Estimates, from a fitted model

# ML-estimated band-gap energy [electron-volts]; ML-estimated total thermal conductivity [W/(m K)]; ML-estimated static dielectric constant; ML-estimated volume per atom [Å³]
Mg₁.₉Cd₀.₁AgAlS₄ is 3.4, 1.27, 7.1, 21.8
BaAg0.96Li0.04AuGeSe4 (C2) is 1.6, 0.463, 13, 26.8
InPSeS3 is 2.9, 1.57, 9, 24.6
BaLaP₂.₁Sb₀.₉ is 0.64, 1.06, 22, 28.7
rhombohedral CuVO₂ (R-3m) is 1.8, 5.2, 12, 10.89
Dy₀.₉Sm₀.₁NbO₄ is 4.8, 2.70, 19, 12.50
Rb₀.₂₅Cs₀.₇₅O₂ is 2.0, 0.83, 6.3, 23.7
K₂Sn₆O₁₃ is 3.7, 5.2, 11, 13.82